These calculated values have been blurred a little, so none is exact

crystal; symmetry; case; functional; remark; result
2H-MoS2; P63/mmc; F_S-V_S pair; approximate HSE06; F_S–v_S(+1) has its parts in two layers; complex binding energy, F_S(+1) + v_S(0) → F_S–v_S(+1) 0.08 eV
monoclinic ZrO2; P21/c; C at a site normally held by O paired with C occupying one O site at nearest-neighbour distance; approximate HSE06; a level of C_O–C_O may be missing; pair binding energy at total charge +4 4.63 eV
germanium; -; P on Ge's site next to Si on Ge's site; approximate HSE06; -; equilibrium binding energy at the valence band's top -0.2 eV
β-Ga2O3; -; V_Ga-H_i complex; approximate HSE06; "v_Ga–H_i(+2) can rearrange into a lower defect; the host may rearrange around v_Ga–H_i(+2); v_Ga–H_i can rearrange into a lower defect; v_Ga(+1) can rearrange into a lower defect; the host may rearrange around v_Ga(+1); v_Ga can rearrange into a lower defect"; charge-conserving binding energy for v_Ga(+1) + H_i(+1) → v_Ga–H_i(+2) 1.25 eV
rock-salt MgO; -; 1NN complex of Na at a site normally held by Mg with substitutional F on the O site; approximate HSE06; -; Fermi-level-dependent binding energy at mid-gap 0.55 eV
4H-SiC; P63mc; P atom occupying a Si site beside As in place of one Si atom; approximate HSE06; -; complex binding energy for total charge 0 0.29 eV
zircon, ZrSiO4; -; H interstitial in the first coordination shell of La occupying one Zr site; approximate HSE06; -; binding energy of the complex formed via La_Zr(-1) + H_i(-1) → La_Zr–H_i(-2) -0.06 eV
zinc-blende BN; -; Mg atom occupying a B site beside a C atom occupying a N site; approximate HSE06; -; binding energy for C_N(+1) + Mg_B(0) → C_N–Mg_B(+1) 1.37 eV